compound	symmetry	case	method	result
CuSc2WRu4	R-3m, No. 166	(01-18) surface plane	ML-DFT (r2SCAN)	E_vac − E_F 4.27 eV
Mo3Re2C	P4_132, No. 213	(221) surface plane	ML-DFT (r2SCAN)	surface formation energy 2.90 J/m²